Estimates, from a fitted model

Columns: ML-estimated thermal conductivity λ [W/m·K]; ML-estimated Debye characteristic temperature [K]; ML-estimated formation energy [eV/atom]; ML-estimated fusion temperature [K]
LaNiBi: 1.8, 220, -0.80, 1479
TiHgS₃: 0.8, 220, -0.9, 1105
Ti₀.₉Ga₀.₁O₂: 4.4, 680, -3.2, 1830
orthorhombic SiAg₂S₃ (Cmc2₁, No. 36): 0.27, 220, -0.48, 1022
Sr5Eu8Zn4O21 (I4/m): 3.0, 360, -3.0, 1976
trigonal Fe₃TbBi₂ (P3̄m1, No. 164): 5.7, 220, -0.20, 1382
Cd₂(GaO₃)(OH): 4.9, 330, -1.6, 1373
Mg8TeS7: 3.0, 410, -1.6, 1726
KSmSe2: 2.5, 230, -2.0, 1691
GaAg₃O₃: 1.4, 190, -0.9, 1038
TlYS₂: 1.5, 230, -1.7, 1578
Y1.97Tb0.03B3C2: 23, 520, -0.59, 2339
CeCo₄Ge₁₂: 8, 370, -0.28, 1243
NiS₂Ta₂O₁₂: 3.5, 410, -2.1, 1447
Nb₁.₁₂₈Se₁.₅S₀.₅: 3.9, 230, -1.1, 1525
Yb₂Lu₂Er₂Ge₆O₂₁: 3.6, 420, -2.9, 2030
Nd₀.₉₅Ca₀.₀₅Sb: 6.7, 230, -1.3, 2244
CeCuAs₂: 7.3, 270, -0.9, 1541
CrAs₂: 6.4, 430, -0.22, 1324
RbFe₂H₃Mo₂O₁₀: 1.6, 300, -1.7, 954
cubic KYTi₂Se₆ (Pm3̄m, No. 221): 0.75, 200, -1.5, 1315
LiSeN: 2.6, 250, -0.32, 583
RbY(WS4)2: 1.5, 180, -1.0, 1155
RbNaNbOF5 (Pna21): 0.9, 270, -3.1, 890
VNiB (Pnma): 15, 710, -0.55, 1926
Ta₄SiSn₄: 9, 280, -0.21, 1651
Sr₃Be₆GaSb₇: 3.0, 280, -0.44, 1374
RbScF₄: 2.5, 350, -3.9, 1238
Na0.08Tl0.92InTe2: 0.42, 140, -0.42, 987
BaGa₂Se₁₂Rh₄Ir: 1.4, 240, -0.72, 1334
Dy₃Sc₂Se₇: 1.1, 250, -2.0, 1774
Te₃Rh₄Ge₃.₂Sr₀.₈: 2.5, 290, -0.59, 1412